Machine-learning estimates, not calculations

Task: estimate the estimated r2SCAN+rVV10 result for a BaMoO4(101) [I41/a]/TiO2(101) [I41/amd] stack.
Answer: work of separation W_sep 0.9 J/m2

Q: What does estimated r2SCAN+rVV10 give for a PdCoO2(01-15) [R-3m]/Ga2O3(01-12) [R-3c] stack (remark: this method failed a lab check: work of separation)?
A: The work of separation W_sep is 1.45 J/m2.

Q: What does estimated r2SCAN+rVV10 give for a LiPd(0001) [P-6m2]/LaBi(100) [Fm-3m] stack?
A: The work of separation W_sep is 1.78 J/m2.

Task: estimate the estimated r2SCAN+rVV10 result for a MoTe2(0001) [P63/mmc]/LaBr3(10-10) [P63/m] stack.
Answer: work of separation W_sep 0.23 J/m2

Q: What does estimated r2SCAN+rVV10 give for a Ni2Si(101) [Pnma]/Y5Si3(0001) [P63/mcm] stack?
A: The work of separation W_sep is 3.1 J/m2.

Task: estimate the estimated r2SCAN+rVV10 result for the Al(001)/AlPO4(10−12) (berlinite structure) interface (remark: this method failed a lab check: a work of adhesion's change between two substrates).
Answer: work of separation W_sep 0.71 J/m2

Task: estimate the estimated r2SCAN+rVV10 result for Pm-3m SrTl(110) on I-42d CuGaSe2(103) (remark: this method failed a lab check: work of separation).
Answer: work of separation W_sep 1.36 J/m2

Task: estimate the estimated r2SCAN+rVV10 result for a B6As(10-11) [R-3m]/BiInO3(010) [Pna21] stack.
Answer: work of separation W_sep 2.75 J/m2

Task: estimate the estimated r2SCAN+rVV10 result for Fm-3m CaTe(100) on Pmc21 ScAlN2(010) [wurtzite (10-10)].
Answer: work of separation W_sep 0.83 J/m2

Task: estimate the estimated r2SCAN+rVV10 result for I4/mmm In(101) on P42/mnm MnO2(101) (remark: this method failed a lab check: work of separation).
Answer: work of separation W_sep 1.62 J/m2

Q: What does estimated r2SCAN+rVV10 give for Cmcm CaTi2O4(001) on Pnma SrZnO2(001) (remark: this method failed a lab check: work of separation)?
A: The work of separation W_sep is 1.45 J/m2.

Q: What does estimated r2SCAN+rVV10 give for a Co(0001) [P63/mmc]/BaAg5(10-10) [P6/mmm] stack?
A: The work of separation W_sep is 2.09 J/m2.

Task: estimate the estimated r2SCAN+rVV10 result for a Li2Te(111) [Fm-3m]/Mg2Ge(111) [Fm-3m] stack.
Answer: work of separation W_sep 1 J/m2

Task: estimate the estimated r2SCAN+rVV10 result for a Rh(100) [Fm-3m]/Ta2B(001) [I4/mcm] stack.
Answer: work of separation W_sep 6.01 J/m2

Q: What does estimated r2SCAN+rVV10 give for an Al(111) [Fm-3m]/SrMg(100) [Pm-3m] stack?
A: The work of separation W_sep is 1.49 J/m2.

Q: What does estimated r2SCAN+rVV10 give for a BaSnO3(100) [Pm-3m]/K2MgH4(001) [I4/mmm] stack?
A: The work of separation W_sep is 1.9 J/m2.

Q: What does estimated r2SCAN+rVV10 give for a Ta2GaC(0001) [P63/mmc]/Ta3AlC2(0001) [P63/mmc] stack?
A: The work of separation W_sep is 6.67 J/m2.

Q: What does estimated r2SCAN+rVV10 give for a NdSb(100) [Fm-3m]/Si2CN4(100) [Aea2] stack (remark: this method failed a lab check: work of separation)?
A: The work of separation W_sep is 1.19 J/m2.

Q: What does estimated r2SCAN+rVV10 give for an AcOCl(001) [P4/nmm]/Sr2TiO4(001) [I4/mmm] stack?
A: The work of separation W_sep is 0.2 J/m2.

Task: estimate the estimated r2SCAN+rVV10 result for an In(110) [I4/mmm]/TaSb2(10-1) [C2/m] stack.
Answer: work of separation W_sep 1.25 J/m2

Task: estimate the estimated r2SCAN+rVV10 result for an In(110) [I4/mmm]/MoSi2(110) [I4/mmm] stack.
Answer: work of separation W_sep 1.63 J/m2

Q: What does estimated r2SCAN+rVV10 give for an InBi(001) [P4/nmm]/ScSe(100) [Fm-3m] stack?
A: The work of separation W_sep is 0.52 J/m2.

Q: What does estimated r2SCAN+rVV10 give for an Au(111) [Fm-3m]/SrZnO2(001) [Pnma] stack (remark: this method failed a lab check: work of separation)?
A: The work of separation W_sep is 1.13 J/m2.

Task: estimate the estimated r2SCAN+rVV10 result for a LiZn(100) [Fd-3m]/KF(100) [Fm-3m] stack (remark: this method failed a lab check: work of separation).
Answer: work of separation W_sep 0.39 J/m2

Task: estimate the estimated r2SCAN+rVV10 result for an InTaO4(110) [P2/c]/K2S(110) [Fm-3m] stack.
Answer: work of separation W_sep 1.29 J/m2

Q: What does estimated r2SCAN+rVV10 give for a ScPt(110) [Pm-3m]/NiAs(10-11) [P63/mmc] stack?
A: The work of separation W_sep is 2.56 J/m2.

Task: estimate the estimated r2SCAN+rVV10 result for a Hf(10-11) [P63/mmc]/KBrO3(11-20) [R3m] stack (remark: this method failed a lab check: work of separation).
Answer: work of separation W_sep 8.15 J/m2

Q: What does estimated r2SCAN+rVV10 give for a PdAs2(110) [Pa-3]/AgInSe2(110) [I-42d] stack (remark: this method failed a lab check: work of separation)?
A: The work of separation W_sep is 0.98 J/m2.

Task: estimate the estimated r2SCAN+rVV10 result for Pmc21 ScAlN2(110) [wurtzite (10-10)] on Immm Li2PdO2(011).
Answer: work of separation W_sep 1.99 J/m2

Task: estimate the estimated r2SCAN+rVV10 result for Fm-3m Ni(100) on I4/mmm Ba4Sb2O(001) (remark: this method failed a lab check: work of separation).
Answer: work of separation W_sep 1.65 J/m2

Task: estimate the estimated r2SCAN+rVV10 result for Os(0001) on SrF2(110) (fluorite structure) (remark: this method failed a lab check: a work of adhesion's change between two substrates).
Answer: work of separation W_sep 0.49 J/m2

Task: estimate the estimated r2SCAN+rVV10 result for a TaP(101) [I41md]/Sr2NI(10-14) [R-3m] stack (remark: this method failed a lab check: work of separation).
Answer: work of separation W_sep 1 J/m2